According to ML-r²SCAN+rVV10 with HSE06 band edges, monolayer WSi2N4 on TiSe2 (remark: this method failed a lab check) has an electron barrier of 2.32 eV. According to ML-r²SCAN+rVV10 with HSE06 band edges, monolayer GeSe/Mo(110) (remark: this method failed a lab check) has an electron barrier of 0.96 eV. At the ML-r²SCAN+rVV10 with HSE06 band edges level, monolayer MoTe₂/NbC(100) (remark: this method failed a lab check) shows an electron barrier of 0.25 eV. At the ML-r²SCAN+rVV10 with HSE06 band edges level, monolayer BiOI/Cu₃Au(111) (remark: this method failed a lab check) shows an electron barrier of -0.45 eV. According to ML-r²SCAN+rVV10 with HSE06 band edges, monolayer Bi2Te3 on Sn(100) (remark: this method failed a lab check) has an electron barrier of -0.65 eV. At the ML-r²SCAN+rVV10 with HSE06 band edges level, monolayer MoS₂/VS₂ (remark: this method failed a lab check) shows an electron barrier of 1.34 eV. At the ML-r²SCAN+rVV10 with HSE06 band edges level, monolayer GaTe/Ca₂N (remark: this method failed a lab check) shows an electron barrier of 0.48 eV. At the ML-r²SCAN+rVV10 with HSE06 band edges level, monolayer PbI2 on RhTe2 (remark: this method failed a lab check) shows an electron barrier of 0.78 eV.